Calculated results with some random noise added

Q: What does approximate HSE06 give for the H interstitial neighboring the H interstitial in ferroelectric orthorhombic hafnium oxide?
A: The binding energy (positive if they attract) (H_i(+1) + H_i(+1) → H_i–H_i(+2)) is 0.06 eV.